Machine-learning estimates for materials that may not exist (not calculations).

At the ML-r²SCAN level, Ti56NbPd3W4 (P3m1) shows a smallest intraband plasma frequency of 1.48 eV. At the ML-r²SCAN level, ordered Ta$_{2}$Ge$_{0.5}$Si$_{0.5}$C (P-6m2, #187) shows a smallest intraband plasma frequency of 3.95 eV. According to ML-r²SCAN, MoPd6Zn (P4/mmm) has a smallest intraband plasma frequency of 1.93 eV. At the ML-r²SCAN level, CuSc$_{2}$As$_{2}$ (P6$_{3}$mc, #186) shows a smallest intraband plasma frequency of 2.09 eV. According to ML-r²SCAN, Ni$_{7}$Ge$_{5}$Pd$_{7}$Pt$_{34}$ (Amm2, #38) has a smallest intraband plasma frequency of 2.28 eV. At the ML-r²SCAN level, InGaSi5Ir5Rh4 (Pm) shows a smallest intraband plasma frequency of 2.20 eV. At the ML-r2SCAN+rVV10 level, Ta$_{2}$CrS$_{6}$ (C2/m, #12) shows a smallest intraband plasma frequency of 0.77 eV. At the ML-r²SCAN level, Mg2Al3Pt12Au4 (Ama2) shows a smallest intraband plasma frequency of 2.98 eV. According to ML-r²SCAN, Ba$_{5}$Si (P4/mmm, #123) has a smallest intraband plasma frequency of 0.84 eV. According to ML-r²SCAN, Pt8SbTe2 (C2/m) has a smallest intraband plasma frequency of 2.62 eV. At the ML-r²SCAN level, Ir$_{2}$PuSi$_{2}$ (I4/mmm, #139) shows a smallest intraband plasma frequency of 2.21 eV. According to ML-r²SCAN, In$_{6}$ZrBa (P4/mmm, #123) has a smallest intraband plasma frequency of 3.69 eV. At the ML-r²SCAN level, MoCu$_{2}$CrAl$_{4}$N$_{2}$ (Cmmm, #65) shows a smallest intraband plasma frequency of 1.35 eV. At the ML-r²SCAN level, Pt$_{4}$Ca$_{7}$Ge$_{13}$ (R3m, #160) shows a smallest intraband plasma frequency of 1.79 eV. At the ML-r²SCAN level, Cs$_{3}$NiHg$_{3}$As$_{3}$Pt$_{12}$ (Cmmm, #65) shows a smallest intraband plasma frequency of 1.14 eV. According to ML-r2SCAN+rVV10, Ta$_{7}$S$_{12}$ (C2/m, #12) has a smallest intraband plasma frequency of 0.89 eV. At the ML-r²SCAN level, W$_{6}$Sn$_{2}$FeV$_{15}$ (P2, #3) shows a smallest intraband plasma frequency of 1.88 eV. According to ML-r²SCAN, TaGa$_{2}$Ni$_{3}$O$_{9}$ (P-3m1, #164) has a smallest intraband plasma frequency of 0.77 eV. At the ML-r²SCAN level, CuNbTi$_{2}$ (Cmcm, #63) shows a smallest intraband plasma frequency of 2.71 eV. At the ML-r²SCAN level, Ga$_{5}$Ru$_{6}$Y (Cmmm, #65) shows a smallest intraband plasma frequency of 3.80 eV. At the ML-r²SCAN level, Au$_{4}$Cu$_{7}$Ga$_{7}$Zn$_{8}$V$_{2}$ (P-4m2, #115) shows a smallest intraband plasma frequency of 2.51 eV. At the ML-r²SCAN level, AlZn$_{2}$Ta (P4/mmm, #123) shows a smallest intraband plasma frequency of 5.17 eV. At the ML-r²SCAN level, Ga$_{4}$Mo$_{2}$Ca (I4/mmm, #139) shows a smallest intraband plasma frequency of 3.03 eV. According to ML-r²SCAN, Al$_{2}$Pt$_{9}$Sb (P4/mmm, #123) has a smallest intraband plasma frequency of 2.09 eV.